# ML estimates (not simulated directly)

- amorphous Y0.38Si0.37La0.25O1.685: ML-DFT (r2SCAN) (remark: a learned potential made the glass) formation energy -3.47 eV/atom
- amorphous As0.16Sb0.04S0.8: ML-r2SCAN+D3 (remark: a learned potential made the glass) formation energy 0.02 eV/atom